Approximate values: calculated results with some random noise added.

The approximate r²SCAN+rVV10 with HSE06 band edges conduction offset (film less substrate) for AlTaO4(010) deposited on CaO2(001) is about -0.6 eV.
Modelling Ge on (001)-oriented Si0.25Ge0.75 with Tl occupying Ge or Si lattice sites at the interface (1.59 x 10^14 cm^-2) (remark: the alloy is an ordered stand-in) with approximate DFT (r2SCAN), one finds that the segregation energy (from the interior of Ge) is about -0.01 eV.
If you need the binding energy (positive if they attract) (between neutral defects) for P on Si's site next to interstitial F in 4H-SiC (P63mc), approximate hybrid DFT (HSE06) gives about 3.8 eV.
For Mg substituting for Al or Ga at the AlN/GaN(0001) interface (2.85 x 10^14 cm^-2), the segregation energy (from the interior of AlN) at the approximate hybrid DFT (HSE06) level of theory is about -0.13 eV.
The binding energy (positive if they attract) (between neutral defects) that approximate hybrid DFT (HSE06) assigns to a beryllium atom occupying a gallium lattice site paired with an oxygen vacancy in beta-Ga2O3 (C2/m, no. 12) is about 1.59 eV.
With the approximate hybrid DFT (HSE06) functional, the metastable transition level above valence band (+2/+1) for a hafnium atom occupying an aluminum lattice site paired with a silicon atom occupying an aluminum lattice site in theta-Al2O3 works out to 4.7 eV.
For antisite carbon on the silicon sublattice paired with interstitial carbon in 4H-SiC (P63mc, no. 186), approximate hybrid DFT (HSE06) gives the binding energy (positive if they attract) (C_Si(0) + C_i(-1) → C_Si–C_i(-1)) as 3.10 eV.
Estimated migration barrier (along [0 0 1]) for magnesium interstitial migration in rutile SnO2 (charge state +2) (approximate DFT (r2SCAN)): 0.2 eV.
The approximate hybrid DFT (HSE06) data give the binding energy (positive if they attract) (between neutral defects) for C on N's site next to interstitial H in h-BN (P63/mmc) as about 4.3 eV.
[approximate hybrid DFT (HSE06)] The segregation energy (from the interior of In0.5Ga0.5As) for Bi substituting for As or P at the In0.5Ga0.5As/InP(001) interface (1.43 x 10^14 cm^-2) is about 0.12 eV.
Checked the approximate hybrid DFT (HSE06) migration barrier (along [0 0 1]) for titanium interstitial migration in polar orthorhombic HfO2 (charge state +4) and got 2.66 eV.
Here the metastable transition level above valence band (+7/+6) for a carbon atom occupying an oxygen lattice site paired with a carbon atom occupying an oxygen lattice site in monoclinic HfO2 (remark: C_O–C_O(+6) may not be converged; a level of C_O–C_O may be missing) is given by approximate hybrid DFT (HSE06) as 0.30 eV.
According to approximate r²SCAN+rVV10, the unrelaxed work of separation for WS2 monolayer on a Ru(0001) electrode equals 1.1 J/m².
The approximate DFT (r2SCAN) functional places the partition energy (inside Ge less inside Si) for interstitial Br at the Ge/Si(110) interface (1.59 x 10^14 cm^-2) (remark: another sort of site lies lower) at about -0.27 eV.
If approximate r²SCAN+rVV10 with HSE06 band edges is used for Nb2O5(100) deposited on rhombohedral MoS2(0001), the resulting valence offset (film less substrate) is about -2.76 eV.
Within approximate r²SCAN (VASP, relaxed), the shift of the electron barrier for S substituting for Ge in the amorphous layer at the Ti0.33(Si,Ge)0.67/Si0.5Ge0.5 interface (site 1, coordinated by 1 Ti, 3 Ge and 1 Si, sample 1) comes to about -0.01 eV.
